Machine-learning estimates, not calculations

- Cmcm ZrSi(010) on I4/mcm W2B(211): ML-estimated r2SCAN+rVV10 work of separation 4.08 J/m²